A fitted model's guesses for materials that may not exist (not simulated directly):

We ran ML-r²SCAN on amorphous cobalt-lead-boron (84 at.% Co, 5 at.% Pb and 11 at.% B) (remark: a learned potential made the glass) and found that its density is 8.94 g/cm³.
When Ag₃InLa₂Sr₂ in No. 99 is calculated with ML-r²SCAN, the formation energy is -0.32 eV/atom.
When the RuGa₂(111)/CaHBr(001) interface is calculated with ML-r²SCAN+rVV10 (remark: this method failed a lab check), the work of separation is 0.30 J/m².
We ran ML-HSE on N on Si's site in Si16C15N in Cm (remark: further charges may be stable) and found that its transition level above valence band (0/-1) is 1.29 eV.
We ran ML-r²SCAN with HSE06 band edges on N on O's site in Ca2ScTaO6 in P21/c (in the growth that favours it most) (remark: further charges may be stable) and found that its formation energy with Fermi level in mid gap is 1.67 eV.
When V2SbTeAs2 in C2/m is calculated with ML-r²SCAN, the bulk modulus is 73 GPa.
We ran ML-RPBE on Ni₃Sn(001) in No. 59 and found that its adsorption energy of CO by RPBE is -1.54 eV.
When B₄Mg₂NiO₁₂Te in No. 10 is calculated with ML-r²SCAN+U, the hole mass is 7.2 m_e.